Within ML-HSE06, In10SbAu (P-6m2) is found to have a predicted band gap of 0.0 eV.

Within ML-HSE06, CuMn3Cr2(PO4)6 (P1, no. 1) is found to have a predicted band gap of 1.9 eV.

Cs2In4GePb3Cl14 (Fm-3m, no. 225) was studied in ML-DD-RSH-CAM with spin-orbit coupling, where its predicted band gap equals 3.2 eV.

Within ML-HSE06, RhCd3 (P42/mnm, no. 136) is found to have a predicted band gap of 0.0 eV.

Ca3(BS3)2 (R-3c, no. 167) was studied in ML-G0W0 with spin-orbit coupling, where its predicted band gap equals 4.6 eV.

Within ML-HSE06, AgPtF6 (C2/m, no. 12) is found to have a predicted band gap of 1.3 eV.

Within ML-HSE06, NaH (Cmcm, no. 63) is found to have a predicted band gap of 4.6 eV.

Within ML-HSE06+D3, HgCdZn(SAg)S2Cl (Pm, no. 6) is found to have a predicted band gap of 1.8 eV.

LiV2O6 (P42/mnm) was studied in ML-HSE06, where its predicted band gap equals 0.1 eV.

LaAuOS (P21, no. 4) was studied in ML-DD-RSH-CAM with spin-orbit coupling, where its predicted band gap equals 3.2 eV.

Within ML-HSE06, MgBe2Se3 (Cmc21) is found to have a predicted band gap of 4.2 eV.

Within ML-HSE06, Zr2Nb6O19 (P63/mcm, no. 193) is found to have a predicted band gap of 3.9 eV.

Within ML-HSE06, Li2HgSiSe4 (Pmn21, no. 31) is found to have a predicted band gap of 2.4 eV.

Within ML-HSE06, Sc2VTaO6 (R3, no. 146) is found to have a predicted band gap of 1.5 eV.

Cu3PtO4 (Pmna) was studied in ML-HSE06, where its predicted band gap equals 2.5 eV.

Within ML-HSE06, K3OsH7 (Fmm2, no. 42) is found to have a predicted band gap of 3.9 eV.